{"formula": "tetragonal Sn(101) grown on hexagonal Ta2GaC(0001)", "xc": "ML-r2SCAN+rVV10", "contact potential [eV]": -0.84}
{"formula": "Ce2W2Si2C", "sg": "C2/m, monoclinic", "xc": "ML-r2SCAN", "interband ε2 (0.75 eV)": 37.7}
{"formula": "Au4SnSc", "sg": "P1", "xc": "ML-r2SCAN", "interband ε2 (5 eV)": 6.90}
{"formula": "ordered Sr0.5Ca0.5Ag2Sn", "sg": "R-3m, rhombohedral", "xc": "ML-r2SCAN", "density [g/cm³]": 6.95}
{"formula": "Ba3Pt2Bi3", "sg": "Cmcm, orthorhombic", "xc": "ML-r2SCAN+rVV10", "interband ε2 (1 eV)": 14.2}
{"formula": "SnMnTe2", "sg": "Pnma, orthorhombic", "case": "vacancy on the Mn sublattice (V_Mn)", "xc": "ML-HSE06", "remark": "further charges may be stable", "transition level below conduction band (0/-1) [eV]": 1.01}
{"formula": "SrYAgS3", "sg": "Pnma, orthorhombic", "xc": "ML-r2SCAN+rVV10", "hole density of states mass [m_e]": 1.33}
{"formula": "ordered K0.75Rb0.25MnAgCl4", "sg": "Cc, monoclinic", "xc": "ML-r2SCAN+U+rVV10 shifted to the HSE06 gap", "refractive index at 589 nm": 1.81}
{"formula": "Hf2TiNi3F18", "sg": "P1, triclinic", "xc": "ML-r2SCAN+U shifted to the HSE06 gap", "birefringence at long wavelengths": 0.0146}
{"formula": "I41/amd Sn(100) on Pm-3m FeRh(110), fit 3", "xc": "ML-r2SCAN+rVV10", "contact potential [eV]": -0.84}
{"formula": "CuGaSiSe4", "sg": "I-4, tetragonal", "xc": "ML-r2SCAN", "strongest infrared line [cm-1]": 400}
{"formula": "La3Ge4Zn4", "sg": "Immm, orthorhombic", "xc": "ML-r2SCAN", "hydrostatic bulk modulus [GPa]": 78}
{"formula": "CaBeZrP", "sg": "P21/m", "xc": "ML-r2SCAN", "net moment [μB/atom]": 0.001}
{"formula": "Cu2ScGaO4", "sg": "P-3m1, trigonal", "case": "Si dopant on a Ga site (Si_Ga), in the growth limit that most favours this defect", "xc": "ML-r2SCAN with HSE06 band edges", "remark": "further charges may be stable", "formation energy with Fermi level at valence band top (charge +1) [eV]": 0.99}
{"formula": "BaTaTi2O8", "sg": "P1", "xc": "ML-r2SCAN+U", "Poisson ratio": 0.303}
{"formula": "LiInSnO4", "sg": "I-4, tetragonal", "xc": "ML-r2SCAN", "size of hydrostatic d [pC/N]": 0.00}
{"formula": "SSe5", "sg": "C2, monoclinic", "xc": "ML-r2SCAN+rVV10 and r2SCAN", "largest thickness coupling k2 [%]": 15.27}
{"formula": "AuCu3-type UTl3", "xc": "ML-r2SCAN", "elastic constant (C44) [GPa]": 31.5}
{"formula": "Ta2CdFeNi2Zn2", "sg": "P-4m2", "xc": "ML-r2SCAN", "states at the Fermi level [per eV per atom]": 0.537}
{"formula": "La4NbGeN", "sg": "Cmcm, orthorhombic", "xc": "ML-r2SCAN", "mean interband ε2 from 800 to 2500 nm": 30.9}
{"formula": "FePd12Sb3", "sg": "P4/mmm, tetragonal", "xc": "ML-r2SCAN", "cohesive energy with spin-orbit coupling [eV/atom]": 4.17}
{"formula": "La3Rh2CuIn3", "sg": "P-62m", "xc": "ML-r2SCAN", "elastic constant (C44) [GPa]": 40.7}
{"formula": "BaBeAlSe3", "sg": "Cm, monoclinic", "xc": "ML-r2SCAN", "hole polaron binding [meV]": 63}
{"formula": "K2MgMoO2(PO4)2", "sg": "P1", "xc": "ML-r2SCAN", "volume [Å³/atom]": 14.5}